ML-r2SCAN+rVV10 predicts that bilayer Ta2NSe2 (remark: this method failed a lab check) has an interfacial work of separation of 0.368 J m⁻².
ML-DFT (r2SCAN) gives K2Ba9CuGe3Se9 (space group I-43m, #217) a K0 of 32.4 GPa.
ML-DFT (r2SCAN) gives CoSc2 (space group I4/mmm) (remark: without LO-TO splitting) a maximum zone-center phonon frequency (no LO-TO splitting) of 248 cm⁻¹.
ML-r2SCAN+rVV10 gives a-GeSiSbTe (atomic ratio Ge:Si:Sb:Te = 4:14:3:79) (remark: a learned potential made the glass) a formation energy per atom of 0.06 eV per atom.
ML-r2SCAN+rVV10 gives BeGa2TeSe3 (space group P1, #1) an enthalpy of formation of -0.66 eV per atom.
ML-r2SCAN with HSE06's shift gives a-Si33.1La2.1O55.7N9.1 (remark: a learned potential made the glass; this method failed a lab check) a predicted optical band gap Eg from the Tauc plot of 5.87 eV.
ML-DFT (PBEsol) gives the Sn2AsTe(0001) surface (space group R-3m, #166) a work function of 4.56 eV.
ML-DFT (r2SCAN) gives the (20-21) surface of TcRuCo4 (space group P-6m2) a surface energy per unit area of 2.65 J m⁻².
ML-r2SCAN+rVV10 gives a-Ga10.2Si9.1Hf9.1Sn6.7O65 (remark: a learned potential made the glass) a density of 5.77 g cm⁻³.
ML-r2SCAN+rVV10 gives In5BiSe (space group P3, #143) a predicted band gap Eg of 0.00 eV.
ML-DFT (r2SCAN) gives Ta3Ti9Ga2Ru6 (space group Pm-3m, #221) a K0 of 195 GPa.
ML-r2SCAN+rVV10 predicts that post-perovskite CaPtO3(011) on orthorhombic KNbO3(010) (remark: this method failed a lab check) has a separation work of 1.80 J m⁻².
ML-r2SCAN+rVV10 predicts that AgPbBiTe3 (space group C2/m, #12) has a shear modulus of 19.5 GPa.
ML-DFT (r2SCAN) predicts that Sr4ZnGaN (space group Cmcm, #63) has a ħω_p of 2.11 eV.
ML-DFT (r2SCAN) predicts that EuMgGe (space group Pnma) has a predicted band gap Eg of 0.00 eV.
ML-DFT (r2SCAN) predicts that Al49Fe8Cu16Pd7 (space group Pmmn, #59) has a K0 of 127 GPa.
ML-r2SCAN+rVV10 gives amorphous Ta94Pb6 oxide (remark: a learned potential made the glass) a Young's modulus of elasticity of 86 GPa.
ML-DFT (PBEsol) gives BaCaCo2Ni2P4 (space group Fmm2) a bulk resistivity at room temperature of 34.9 micro-ohm cm.
ML-DFT (r2SCAN) gives the (N_S + S_N) defect complex in SrSCN (space group R3m, #160) (charge: 0) a ΔE for site exchange of a nearby atom pair of 1.86 eV.
ML-r2SCAN+rVV10 gives C8H9F8N4NiSb (space group P4/nmm, #129) a predicted band gap Eg of 1.98 eV.
ML-r2SCAN with HSE06 band edges predicts that the Cu3Se2/AlGaN2(0001) metal-semiconductor junction (remark: this method failed a lab check) has an n-type Schottky barrier of 1.31 eV.
ML-hybrid DFT (HSE06) predicts that a nitrogen substitutional on arsenic (N_As) in BeSiAs2 (space group I-42d, #122) (remark: further charges may be stable) has an E(0/−1) - E_VBM of 1.59 eV.
ML-DFT (r2SCAN) predicts that the Bi16Mg7PtO48(113) surface (space group Fmmm, #69) has a surface energy per unit area of 1.05 J m⁻².
ML-hybrid DFT (HSE06) gives the BaMn2(Sb2O7)2(01-2) surface (space group P1, #1) (from the bulk band edges) an E_vac − E_VBM of 7.52 eV.
ML-hybrid DFT (HSE06) predicts that Zr3N4 (space group Pbam, #55) has an electronic part of the relative permittivity (εel) of 8.6.
ML-r2SCAN+rVV10 gives Sn6Pd9Se2S4 (space group P-6m2, #187) a shear modulus of 27.6 GPa.
an ML model of a learned potential gives amorphous As32Si17Ge7Se44 a density of 3.77 g cm⁻³.
ML-r2SCAN+rVV10 predicts that P4/mmm MnIr(112) on C2/m Lu2Si2O7(110) (remark: this method failed a lab check) has a separation work of 1.47 J m⁻².
ML-r2SCAN with HSE06 band edges gives the TiAl3/4H-SiC(000-1) metal-semiconductor junction (remark: this method failed a lab check) an n-type Schottky barrier of 2.23 eV.
ML-r2SCAN and r2SCAN+rVV10 predicts that Cs6K10Hg3Se6S6 (space group C2/m, #12) has an electronic part of the relative permittivity (εel) of 3.74.
ML-r2SCAN+rVV10 predicts that Li3SbO4 (space group I-43m) has a K0 of 103 GPa.
ML-r2SCAN+rVV10 with HSE06 band edges gives a B2 TiRe(100)/α-SnWO4(010) stack (remark: this method failed a lab check) an n-type Schottky barrier of 0.07 eV.